## glassy S0.45Te0.29Al0.26
ML-r2SCAN+rVV10 results
remark: a learned potential made the glass
ρ: 3.7 g/cm^3

## glassy Te0.55Ge0.23As0.22
ML-r2SCAN with HSE06's shift results
remark: a learned potential made the glass; this method failed a lab check
estimated Tauc bandgap Eg: 0.6 eV

## glassy Mg0.58Ti0.42O1.42
ML-DFT (r2SCAN) results
remark: a learned potential made the glass
static relative permittivity: 18

## glassy silicon boron magnesium aluminum oxynitride (B/(Si+B+Mg+Al) = 0.17, Mg/(Si+B+Mg+Al) = 0.12, Al/(Si+B+Mg+Al) = 0.12, N/(N+O) = 0.5)
ML-DFT (r2SCAN) results
remark: a learned potential made the glass
static relative permittivity: 7.1

## Br2I5La2P3Si3 (space group No. 2)
ML-DFT (r2SCAN) results
estimated E_gap: 2.0 eV

## Au2CZr2(0001) surface (space group No. 164)
ML-DFT (r2SCAN) results
work function φ: 3.8 eV

## AsMoP3Sn3 (space group No. 148)
ML-DFT (PBEsol) results
modulus of rigidity (G): 34 GPa

## SnSiSe4 (space group Pcca)
ML-G0W0 with spin-orbit coupling results
estimated E_gap: 1.6 eV